ML estimates for materials that may not exist.

With ML-r²SCAN, we obtain for Sc2Fe3Ga2 (space group C2/m) an ω_p,min of 1.8 eV.

With ML-r2SCAN and HSE06, we obtain for Li3MgGe2Te2S4 (space group P1) a maximum e_31,f of a clamped film of 0.24 C/m².

With ML-r2SCAN + spin-orbit coupling, we obtain for Sr2H3Br (space group P-3m1) a r2SCAN-calculated gap including spin-orbit effects of 2.6 eV.

Calculations on Be3Sn2Os3N10 (space group Pmc21) with ML-r²SCAN yield a Fröhlich coupling constant α for holes of 0.8.

Calculations on Al10Sn2Ge3Te2Se3 (space group P-4m2) (calculated at 300 K) with ML-r²SCAN yield a phononic thermal diffusivity of 11 mm²/s.

Calculations on Sr2CaMn2F12 (space group P-1) with ML-r2SCAN+U yield a net magnetization of 0.36 T.

Calculations on Hf6Zr12Sc3Ta3C16 (space group Cm) with ML-r²SCAN yield a Pugh ratio (K/G) of 1.5.

With ML-r2SCAN+rVV10, we obtain for BaMg4Sn2P2S24 (space group Cc) an average elastic wave velocity v_m of 2.6 km/s.

With ML-r²SCAN, we obtain for Y2IrAuC (space group P4/mmm) a stiffness coefficient c44 of 43 GPa.

With ML-r²SCAN, we obtain for YRhSbO6 (space group P3m1) an average elastic wave velocity v_m of 3.8 km/s.

With ML-r2SCAN + spin-orbit coupling, we obtain for Zn3Si2O7 (space group P21) a k-linear spin-splitting coefficient of the valence band of 0.053 eV Å.

Calculations on KYCrH6 (space group C2) with ML-r2SCAN+U+rVV10 shifted to the HSE06 gap yield a zero-frequency electronic birefringence Δn(0) of 0.3.